Surrogate-model predictions

With ML-predicted r2SCAN+rVV10, we obtain for Cmcm ScGe(010) on P-3m1 Ta2C(10-10) an interfacial work of separation of 3.31 J m-2.
With ML-predicted r2SCAN+rVV10, we obtain for a film of MAX-phase Ti2GaN(0001) on bcc Nb(111) an interfacial work of separation of 4.01 J m-2.